Machine-learning estimates, not calculations

Q: What does ML-HSE06 give for the (Cu_i + C_O) complex in sapphire (Al2O3) (remark: shallow levels aren't counted)?
A: The (+/0) thermodynamic transition level above the valence band edge is 3.66 eV.

Task: estimate the estimated HSE06 result for Cu on Hf's site next to Sc on Hf's site in monoclinic HfO2 in P21/c (remark: shallow levels aren't counted).
Answer: (2−/3−) thermodynamic transition level above the valence band edge 2.24 eV